monoclinic Sr5Co [C2/m]
functional: ML-r²SCAN
bare plasma frequency ω_pl: 1.92 eV

Ca5Cd2Ag3Pt2 [Cmm2]
functional: ML-r²SCAN
bare plasma frequency ω_pl: 3.62 eV

orthorhombic La3Ru [Pnma]
functional: ML-r²SCAN
bare plasma frequency ω_pl: 1.92 eV

monoclinic Ca2Sc2Ge2B [C2/m]
functional: ML-r²SCAN
bare plasma frequency ω_pl: 2.18 eV

orthorhombic MoVCoIr [Pmmm]
functional: ML-r²SCAN
bare plasma frequency ω_pl: 5.71 eV

tetragonal Sc2MnAlGe4W2 [I4/mmm]
functional: ML-r²SCAN
bare plasma frequency ω_pl: 2.56 eV

orthorhombic In2Ni4Sn13Ru [Cmmm]
functional: ML-r²SCAN
bare plasma frequency ω_pl: 3.69 eV

Sc12Ni5Sn4Te4 [P-43m]
functional: ML-r²SCAN
bare plasma frequency ω_pl: 1.15 eV

monoclinic SrSc7InAg2 [C2/m]
functional: ML-r²SCAN
bare plasma frequency ω_pl: 1.46 eV

monoclinic CaMgAuBi [C2/m]
functional: ML-r²SCAN
bare plasma frequency ω_pl: 2.79 eV

trigonal YSr3Al8 [P3m1]
functional: ML-r²SCAN
bare plasma frequency ω_pl: 4.01 eV

Pd2InGe [Imma]
functional: ML-r²SCAN
bare plasma frequency ω_pl: 5.01 eV